However they are worded, all statements below give machine-learned estimates of the named method's results, not calculations or measurements. Some random noise has been added.

Using surrogate r2SCAN, we find that the energy of segregation (dopant at the optimal interface site minus dopant in the semiconductor) for AuCu on Si (100) with the tantalum interstitial at the interface (remark: an idealized interface) is about -1.7 eV.
For the Y (0001)-on-MgO (001) interface carrying 11.9 oxygen atoms per square nanometre (remark: this method failed a lab check: a work of adhesion's change between two substrates), the work of adhesion (energy per area to part the interface into relaxed surfaces, leaving the impurity where the energy is lower) expected from surrogate r2SCAN+rVV10 is about 0.82 J/m2.
Checked the surrogate HSE06 neutral-interstitial binding energy for the complex formed when the Zn_i defect joins a vacant site bordered by one Bi in substitutional positions in diamond-cubic Ge (Fd-3m) and got 3.8 eV.
With surrogate r2SCAN, the dopant segregation energy (best interface site relative to the semiconductor interior, negative if the interface is preferred) for germanium on a host lattice site at the interface of Si (100) with an overlayer of Y5Sn3 (remark: an idealized interface) is -0.09 eV.
For a system consisting of the Cu3Au (111)/tetragonal zirconia-structured ZrO2 (101) interface after the addition of boron impurities at 1.0e15 cm⁻² (remark: not checked against measurements), the surrogate r2SCAN relaxed adhesion energy (work per area to split the interface, minimized over which surface keeps the impurity) is 1.05 J/m2.
